Q: What does ML-r2SCAN+rVV10 give for bilayer YI₃ (remark: this method failed a lab check)?
A: The interlayer separation energy is 0.171 J/m^2.

Q: What does ML-r2SCAN+rVV10 give for bilayer CuC₂NH₂Br (remark: this method failed a lab check)?
A: The interlayer separation energy is 0.269 J/m^2.

Q: What does ML-r2SCAN+rVV10 give for bilayer ZnAl2S4 (group 160) (remark: this method failed a lab check)?
A: The interlayer separation energy is 0.449 J/m^2.

Task: estimate the ML-r2SCAN+rVV10 result for bilayer Co(OLi)2 (remark: this method failed a lab check).
Answer: interlayer separation energy 0.401 J/m^2

Task: estimate the ML-r2SCAN+rVV10 result for bilayer ThNBr (remark: this method failed a lab check).
Answer: interlayer separation energy 0.368 J/m^2

Q: What does ML-r2SCAN+rVV10 give for bilayer Ta₂Te₃ (remark: this method failed a lab check)?
A: The interlayer separation energy is 0.352 J/m^2.

Task: estimate the ML-r2SCAN+rVV10 result for bilayer CuTe₂I (remark: this method failed a lab check).
Answer: interlayer separation energy 0.301 J/m^2

Task: estimate the ML-r2SCAN+rVV10 result for bilayer AlSiS₃ (remark: this method failed a lab check).
Answer: interlayer separation energy 0.246 J/m^2